A fitted model's guesses (not simulated directly).

With ML-r2SCAN+rVV10, we obtain for Zn2BaSe3 (#160) a formation energy of -1.25 eV per atom.
With ML-r2SCAN+rVV10, we obtain for bilayer Sn3Si4O10(OH)2 (remark: this method failed a lab check) a work of separation of 0.310 J/m².
Calculations on the PaAgF6(010) surface (#2) with ML-r2SCAN+U yield an ionization potential of 7.66 eV.
Calculations on a NiAl(110)/V2O5(001) (shcherbinaite structure) stack with ML-r2SCAN+rVV10 with HSE06 band edges yield an electron barrier of 0.38 eV.
Calculations on LiRb2PO4 (#36) (evaluated at temperature T = 300 K) with ML-r2SCAN yield an isotopically pure lattice thermal conductivity of 1.14 W/(m K).
Calculations on WMg3N4 (#121) with ML-r2SCAN (remark: without LO-TO splitting) yield a highest zone-center phonon frequency of 864 cm⁻¹.
With an ML model of a dielectric-dependent hybrid with spin–orbit coupling, we obtain for KTa0.75Nb0.25O3/Sr0.5Pb0.5HfO3, strained to SrTiO3 (001) (remark: this method failed a lab check) an electron barrier from the first layer into the second of 1.45 eV.
Calculations on a-Ge13Si7Te71Se9 with ML-r2SCAN+D3 (remark: a learned potential made the glass) yield a predicted gap without tail states of 1.05 eV.
Calculations on Nb4AsGa (#51) with ML-r2SCAN+rVV10 yield a formation energy of -0.44 eV per atom.
With ML-r2SCAN, we obtain for Al2LiNaO4 (#10) (remark: without LO-TO splitting) a highest zone-center phonon frequency of 748 cm⁻¹.
Calculations on TlGeNbO6 (P-1) with ML-HSE06 yield an electronic permittivity of 4.80.
With ML-r2SCAN, we obtain for O/Nb site exchange in Nb36PbSr5O96 (#6) (charge: 0) an energy to exchange two nearby atoms of 6.90 eV.
Calculations on the (151) surface of O4Te (Fdd2) with ML-r2SCAN yield a surface energy of 0.26 J/m².
With ML-HSE06, we obtain for LaZn2AsN4 (C222) an electronic permittivity of 5.95.
Calculations on NbC(100)/1L SnS2 with ML-r2SCAN+rVV10 with HSE06 band edges (remark: this method failed a lab check) yield an electron barrier of 0.14 eV.
Calculations on the NaCsS(001) surface (#129) (from the bulk band edges) with ML-HSE06 yield an ionization potential of 3.07 eV.
Calculations on the RhO2–InGaAs2(001) interface with ML-r2SCAN with HSE06 band edges (remark: this method failed a lab check) yield an electron barrier of 0.29 eV.
Calculations on PdCoYSi2 (#25) with ML-r2SCAN yield a plasma frequency of 3.56 eV.
With ML-r2SCAN, we obtain for Zr3Zn12B6Mo14Au3 (#160) a resistivity at 300 K of 80 μΩ cm.
With ML-r2SCAN+rVV10, we obtain for a-Sb68Ge8Te24 (remark: a learned potential made the glass) a Young's modulus of 28.8 GPa.
Calculations on LaLuO3/LaScO3, strained to KTa0.75Nb0.25O3 (001) with an ML model of a dielectric-dependent hybrid with spin–orbit coupling (remark: this method failed a lab check) yield an electron barrier from the first layer into the second of -0.77 eV.
With ML-r2SCAN+rVV10, we obtain for a-Li0.51La0.49O0.591N0.266 (remark: a learned potential made the glass) a formation energy of -2.37 eV/atom.
With ML-r2SCAN+rVV10 with HSE06 band edges, we obtain for a C2/m As2Te3(100)/P42/mnm MgF2(100) junction, coincidence cell 2 a valence offset (film less substrate) of 6.46 eV.
With ML-r2SCAN+rVV10, we obtain for a-Si54Se28Te18 (remark: a learned potential made the glass) a density of 3.51 g/cm³.
Calculations on the Cd2HgTeS2(010) surface (#36) with ML-r2SCAN+rVV10 yield a surface energy of 0.36 J/m².
With ML-r2SCAN+rVV10, we obtain for Ca2N/1L MoSSe (Se side down) a unrelaxed work of separation of 1.24 J/m².
With ML-r2SCAN, we obtain for Na2Ca2Y3Ag (P4/mmm) a shear modulus of 11.5 GPa.
With ML-r2SCAN with HSE06 band edges, we obtain for Ti vacancy in Ge7TiO16 (P1) (in the growth that favours it most) (remark: further charges may be stable) a formation energy with Fermi level in mid gap of 6.45 eV.
With ML-r2SCAN, we obtain for Os3Al on amorphous Al2O3 (remark: a learned potential made the glass) a unrelaxed work of separation of 2.07 J/m².
Calculations on the Pnma CoB(110)/Pbam PbZrO3(011) interface with ML-r2SCAN+rVV10 with HSE06 band edges (remark: this method failed a lab check) yield an electron barrier of 1.45 eV.
Calculations on the DyOF(001) surface (#129) with ML-r2SCAN+rVV10 yield a surface energy of 1.06 J/m².
With ML-RPBE, we obtain for the (110) surface of CaMg3Pd4 (Cmme) an adsorption energy of Cl by RPBE of -1.88 eV.